Estimated by a model fitted to DFT

| crystal | space group | case | functional | remark | trap level E_t − E_v (+2/0) [eV] |
|---|---|---|---|---|---|
| monoclinic HfO2 | P21/c | interstitial N next to interstitial N | ML-predicted HSE06 hybrid DFT | shallow levels aren't counted | 2.35 |